Estimated by a model fitted to DFT

formula	theory	remark	work of separation [J/m²]
monoclinic TaSe3(001)/cubic AuZn(100)	surrogate r2SCAN+rVV10	-	1.24
cubic AlAs(111)A/rhombohedral La2GeI2(0001)	surrogate r2SCAN+rVV10	-	0.26
I4/mmm Mn2Au(110) on Pnma PbBr2(001)	surrogate r2SCAN+rVV10	this method failed a lab check: work of separation	0.72
hexagonal BeO(10-10)/hexagonal Li3As(10-10)	surrogate r2SCAN+rVV10	-	0.78
cubic ScAl3(110)/cubic LaPt2(100)	surrogate r2SCAN+rVV10	-	2.92
monoclinic TaTe2(20-1)/rhombohedral GeSb2Te4(0001)	surrogate r2SCAN+rVV10	this method failed a lab check: work of separation	0.29
rhombohedral As(0001)/monoclinic TaS3(10-1)	surrogate r2SCAN+rVV10	-	0.25
Pm-3m Sc3InN(110) on P4/mmm MnIr(112)	surrogate r2SCAN+rVV10	-	3.13